{"formula": "Sc3Al6Cu2Rh3Au7", "sg": "C2/m", "xc": "ML-r²SCAN", "Poisson's ratio (μ)": 0.349}